Output of a DFT surrogate for materials that may not exist (not first-principles results)

RbSr3SbO6 (space group R-3c, rhombohedral)
functional: ML-r2SCAN
cohesive energy with SOC: 4.8 eV/atom

HfLa14Ti (space group Amm2)
functional: ML-r2SCAN
cohesive energy with SOC: 3.9 eV/atom

Pd5GaP (space group P4/mmm, tetragonal)
functional: ML-r2SCAN
cohesive energy with SOC: 4.4 eV/atom

Ba6Al3SiAs8Pd6 (space group Pm, monoclinic)
functional: ML-r2SCAN
cohesive energy with SOC: 4.1 eV/atom

ScIrGaAl4 (space group P4/mmm, tetragonal)
functional: ML-r2SCAN
cohesive energy with SOC: 4.6 eV/atom

ScRh (space group Cmcm, orthorhombic)
functional: ML-r2SCAN
cohesive energy with SOC: 5.6 eV/atom

Y2NiPt3 (space group R-3m, rhombohedral)
functional: ML-r2SCAN
cohesive energy with SOC: 5.8 eV/atom

HfZr2Cu4Ga4 (space group Fm-3m)
functional: ML-r2SCAN
cohesive energy with SOC: 4.4 eV/atom

Pd4Pt4Sb (space group I4/mmm, tetragonal)
functional: ML-r2SCAN
cohesive energy with SOC: 4.6 eV/atom

Ba3Au2In9 (space group Immm)
functional: ML-r2SCAN
cohesive energy with SOC: 2.9 eV/atom

ZrZnGa2PPt2 (space group P4/mbm)
functional: ML-r2SCAN
cohesive energy with SOC: 4.4 eV/atom

Ta4Hg2WS10 (space group C2/m)
functional: ML-r2SCAN+rVV10
cohesive energy with SOC: 5.2 eV/atom

LaOSe (space group Immm, orthorhombic)
functional: ML-r2SCAN+rVV10
cohesive energy with SOC: 6.0 eV/atom

Cd3Ti (space group Pm-3m, cubic)
functional: ML-r2SCAN
cohesive energy with SOC: 2.0 eV/atom

Li5IrO5 (space group C2/m, monoclinic)
functional: ML-r2SCAN
cohesive energy with SOC: 4.3 eV/atom

Zr3PdPt2CuAl2 (space group Amm2, orthorhombic)
functional: ML-r2SCAN
cohesive energy with SOC: 5.6 eV/atom